A fitted model's guesses for known or invented materials (not first-principles results):

formula  space group  system  functional  remark  result
NiGe4  P-1  (001) surface  ML-r²SCAN+rVV10  -  work function 4.7 eV
rhombohedral Na2SrNb6Cl18 (sodium strontium niobium chloride)  R-3  300 K  ML-r²SCAN  -  lattice thermal conductivity κ_pure of isotopically pure material 0.8 W/mK
monoclinic Al6Ga3Sb3Pd4Rh8  C2  -  ML-r²SCAN+rVV10  -  modulus of rigidity (G) 57 GPa
Al4Si3  R-3m  Al migration by the vacancy mechanism, charge: 3, path: the easiest  ML-HSE06 on a learned potential's paths  -  activation barrier for hopping 0.5 eV
orthorhombic intermetallic Rh3In2Ga  Cmmm  -  ML-r²SCAN  -  modulus of rigidity (G) 66 GPa
amorphous Zn44Fe32Na24 oxide  -  -  ML-r²SCAN+rVV10  a learned potential made the glass  material density 4.7 g/cm3
CuPd(110)/lanthanum oxybromide (001) interface  -  -  ML-r²SCAN+rVV10 with HSE06 band edges  -  φ_Bn 1.6 eV
triclinic Ag4Mo5O17 (silver molybdenum oxide)  P-1  -  ML-r²SCAN  -  isotropic average of the lattice thermal conductivity tensor at 300 K without isotopic disorder (phonon Boltzmann equation, r2SCAN meta-GGA) 0.8 W/mK
1L bismuth oxybromide supported on cadmium(0001)  -  -  ML-r²SCAN+rVV10 with HSE06 band edges  this method failed a lab check  φ_Bn -0.4 eV
Ba7Mg2Zn14  Cmcm  -  ML-r²SCAN  -  heat of formation -0.2 eV/atom
amorphous GeO2–SiO2 (52 mol% GeO2, 48 mol% SiO2)  -  -  ML-r²SCAN with HSE06's shift  a learned potential made the glass; this method failed a lab check  estimated band gap energy by the Tauc method 5.5 eV
amorphous Lu0.59Hf0.41O0.59N0.75  -  -  ML-r²SCAN  a learned potential made the glass  total dielectric constant (electronic + ionic) 21
amorphous Si0.85B0.15O0.29N1.09  -  -  ML-r²SCAN+rVV10  a learned potential made the glass  E_form -1.4 eV/atom
cubic LiPtSe (lithium platinum selenide)  F-43m  -  ML-r²SCAN+rVV10  -  modulus of rigidity (G) 16 GPa
monoclinic Ca2Zn12O5 (calcium zinc oxide)  C2/m  -  ML-r²SCAN  -  bulk modulus B_0 92 GPa
tetragonal CaPt2Si2 (calcium platinum silicide)  P4/nmm  -  ML-r²SCAN  -  heat of formation -1.0 eV/atom